Estimates, from a fitted model

# ML-estimated highest Raman-active frequency [meV]; ML-estimated bulk modulus [GPa]
TbSI 36.3 25.2
Ti₃GeN 72.8 176
CuF 34.9 62
YIrZn 27.1 121
Tl₂Sn₃Te₂S₂ 29.9 25.9
TiFeBi₀.₉₄Sm₀.₀₆PbO₆ 87.8 96
cubic Yb(NiN₃)₄ (Im-3, cubic) 184 119
CaCuSe₂O₆ 109 43.2